Estimates, from a fitted model

# ML-estimated highest phonon frequency [cm⁻¹]; ML-estimated bulk modulus K [GPa]
LiP2Se5 | 514, 18.7
NdS4Nb | 415, 79
Tb2Te3 | 161, 54
CuSr2SO6 | 1127, 85
FeZr4(PO4)6 | 1235, 102
FeY2Se4 | 247, 61
Nd0.65Gd0.35AlO3 (R-3c) | 774, 194
Co2TeO4 | 726, 92